Within ML-r2SCAN, a neutral oxygen vacancy in TiPbO4 (space group #88) (under oxygen-rich conditions) is found to have a formation energy of 1.48 eV. Sn dissolved in Ti at 650 K was studied in ML-r2SCAN, where its free energy of segregation to grain boundaries equals -0.23 eV.